Sc4CCl6 (space group No. 55) by ML-DFT (r2SCAN) -> plasma frequency 1.9 eV
BaIrGa6 (space group No. 123) by ML-DFT (r2SCAN) -> predicted band gap 0.0 eV